{"formula": "H2 I1 Lu1 O2", "sg": "P21/m", "xc": "ML-r2SCAN + spin-orbit coupling", "coefficient α of the linear-in-k spin splitting in the conduction band [eV Å]": 0.0000}
{"formula": "Ba6 Br1 Cl2 N2 Rh1", "sg": "P-1", "xc": "ML-r2SCAN + spin-orbit coupling", "coefficient α of the linear-in-k spin splitting in the conduction band [eV Å]": 0.0000}
{"formula": "Li8 Sb4 Ti1", "sg": "Fd-3m", "xc": "ML-r2SCAN + spin-orbit coupling", "coefficient α of the linear-in-k spin splitting in the conduction band [eV Å]": 0.0000}
{"formula": "Al2 O5 Sr2", "sg": "P4/mmm", "xc": "ML-r2SCAN + spin-orbit coupling", "coefficient α of the linear-in-k spin splitting in the conduction band [eV Å]": 0.0000}
{"formula": "Br6 Rb3 Y1", "sg": "R-3", "xc": "ML-r2SCAN + spin-orbit coupling", "coefficient α of the linear-in-k spin splitting in the conduction band [eV Å]": 0.0000}
{"formula": "Cs2 O4 Sr1 Th1", "sg": "P2/m", "xc": "ML-r2SCAN + spin-orbit coupling", "coefficient α of the linear-in-k spin splitting in the conduction band [eV Å]": 0.0000}
{"formula": "Be1 K2 Te2", "sg": "Ibam", "xc": "ML-r2SCAN + spin-orbit coupling", "coefficient α of the linear-in-k spin splitting in the conduction band [eV Å]": 0.0000}
{"formula": "In4CuSi6Ag3Pb2Se16", "sg": "P2/m", "xc": "ML-r2SCAN + spin-orbit coupling", "coefficient α of the linear-in-k spin splitting in the conduction band [eV Å]": 0.0000}
{"formula": "Ba3 Br6 F12 Sn4 Ti1", "sg": "P21", "xc": "ML-r2SCAN + spin-orbit coupling", "coefficient α of the linear-in-k spin splitting in the conduction band [eV Å]": 0.1086}
{"formula": "Cd1 Li1 Rb1 Te2", "sg": "C2/m", "xc": "ML-r2SCAN + spin-orbit coupling", "coefficient α of the linear-in-k spin splitting in the conduction band [eV Å]": 0.0000}
{"formula": "Ca2(BF4)F3", "sg": "Pnma", "xc": "ML-r2SCAN + spin-orbit coupling", "coefficient α of the linear-in-k spin splitting in the conduction band [eV Å]": 0.0000}
{"formula": "As4 Hg1 Mg1 Sn2", "sg": "I-4", "xc": "ML-r2SCAN + spin-orbit coupling", "coefficient α of the linear-in-k spin splitting in the conduction band [eV Å]": 0.2495}